According to ML-r²SCAN+rVV10, bilayer TaSe3 (remark: this method failed a lab check) has an interfacial work of separation of 0.381 J/m2. According to ML-r2SCAN, amorphous Ba48Si42Nb10 oxide (remark: a learned potential made the glass) has a static dielectric constant of 11.3.